Estimates from a network trained on simulations for known or invented materials (not first-principles results)

Within ML-DFT (r2SCAN), Ni2Zn [P2_1/m, No. 11] is found to have a states at the Fermi level of 0.73 per eV per atom.

Ru2As [Pnma, No. 62] was studied in ML-DFT (r2SCAN), where its states at the Fermi level equals 0.671 per eV per atom.

YNi2In2 [P4/nmm] was studied in ML-DFT (r2SCAN), where its states at the Fermi level equals 0.647 per eV per atom.

Within ML-DFT (r2SCAN), MnFe3B8 [Pm, No. 6] is found to have a states at the Fermi level of 0.213 per eV per atom.

Ti2Rh6H [Fm-3m, No. 225] was studied in ML-DFT (r2SCAN), where its states at the Fermi level equals 0.566 per eV per atom.

Lu8Sc4Sn3Se9 [P-4m2] was studied in ML-DFT (r2SCAN), where its states at the Fermi level equals 0.354 per eV per atom.

Ca8Ga3Pt4Au3 [R-3, No. 148] was studied in ML-DFT (r2SCAN), where its states at the Fermi level equals 0.464 per eV per atom.

Sr2NiCa3 [Fmmm] was studied in ML-DFT (r2SCAN), where its states at the Fermi level equals 0.707 per eV per atom.